Ga2Sn2C [P-3m1] / ML-DFT (r2SCAN) / atomic volume: 21.3 A^3/atom
KNa3In3CuTe10 [R-3m] / ML-DFT (r2SCAN) / shear wave velocity: 1.46 km s⁻¹